Estimated by a model fitted to DFT

ML-estimated HSE06 gives N on the O sublattice directly beside an interstitial Cl atom in α-Al2O3 (R-3c) a binding energy (positive if they attract) (N_O(-1) + Cl_i(0) → N_O–Cl_i(-1)) of 0.53 eV. ML-predicted HSE06 predicts that a complex of interstitial Cu and interstitial Fe in 4H-SiC has a binding energy (positive if they attract) (Fermi level at the valence band's top) of -0.45 eV. ML-estimated HSE06 predicts that Zn in place of one Al atom beside Y at an Al site in 2H-AlN has a binding energy of the complex formed via Y_Al(0) + Zn_Al(-1) → Y_Al–Zn_Al(-1) of 0.05 eV. ML-predicted HSE06 predicts that the 1NN complex of one O atom in place of a host Ge atom with Sn at a site normally held by Ge in Ge-I has a binding energy at E_F = the valence band's top of 0.54 eV. ML-estimated HSE06 gives an interstitial Cr atom in the first coordination shell of Al occupying one Ga site in beta-Ga2O3 (C2/m) a binding energy (positive if they attract) (between neutral defects) of 0.02 eV. ML-HSE06 predicts that Se substituting for O immediately neighbouring a single F atom replacing O in Hf0.5Zr0.5O2 in hafnia's polar orthorhombic form, with Hf and Zr in alternate (001) planes has a Fermi-level-dependent binding energy at the conduction band's bottom of 0.74 eV. estimated HSE06 predicts that a complex of La in place of one Sr atom and a Nb_Sr substitution in tetragonal SrTiO3 (I4/mcm) has a neutral-state association energy of -0.11 eV. surrogate HSE06 gives one Hf atom in place of a host Be atom immediately neighbouring a single B atom replacing Be in wurtzite BeO a binding energy (positive if they attract) (B_Be(+1) + Hf_Be(+2) → B_Be–Hf_Be(+3)) of -1.09 eV. surrogate HSE06 predicts that interstitial C adjacent to one Mn atom in place of a host Ga atom in wurtzite GaN has a charge-conserving binding energy for Mn_Ga(0) + C_i(+2) → Mn_Ga–C_i(+2) of 0.84 eV. ML-estimated HSE06 gives bismuth at a carbon site next to a Ni_i interstitial in diamond a binding energy of the complex formed via Bi_C(0) + Ni_i(0) → Bi_C–Ni_i(0) of 1.84 eV. ML-HSE06 gives the Nb_Hf-Y_Hf pair in HfO2 (Pca21) a binding energy (positive if they attract) (Nb_Hf(+1) + Y_Hf(0) → Nb_Hf–Y_Hf(+1)) of 0.14 eV. estimated HSE06 gives a complex of a Ba dopant on a Ga site and the vanadium interstitial in indium gallium zinc oxide (P2/m, #10) (an ordered alloy) a binding energy of the complex for Ba_Ga′ + vanadium_i^{••} → (Ba_Ga-vanadium_i)^{•} (isolated defects minus complex) of 1.01 eV. ML-HSE06 gives the W_Y-Be_i complex in cubic Y2O3 (Ia-3) a binding energy (positive if they attract) (W_Y(0) + Be_i(0) → W_Y–Be_i(0)) of 1.24 eV. estimated HSE predicts that interstitial vanadium next to a substitutional Se atom in Si has a complex binding energy for (Se_{Si}–vanadium_{i})^• formed from Se_{Si}^× + vanadium_{i}^• (positive if bound) of 1.23 eV. ML-estimated HSE06 predicts that substitutional Ni on the Zr site as a nearest neighbour of As at a site normally held by O in m-ZrO2 has a stabilization energy of the pair in As_O(+5) + Ni_Zr(-2) → As_O–Ni_Zr(+3) of 4.21 eV. estimated HSE06 gives substitutional Ca on the W site with interstitial C as its nearest neighbour in 2H-WS2 (P63/mmc) an energy released by the reaction Ca_W(-1) + C_i(+1) → Ca_W–C_i(0) of 2.56 eV.